Rough figures, taken from calculations and perturbed at random

formula  system  method  remark  result
monoclinic HfO2  N interstitial paired with substitutional Si on the Hf site (N_i–Si_Hf)  approximate HSE06  N_i can rearrange into a lower defect  binding energy (positive if they attract) (Si_Hf(0) + N_i(-1) → Si_Hf–N_i(-1)) 1.43 eV
3C-CSi  vacancy-assisted diffusion of substitutional Sn on Si sites, +1 charge state, unpaired electrons: 1  approximate r2SCAN  -  migration barrier (in all three dimensions) 7.7 eV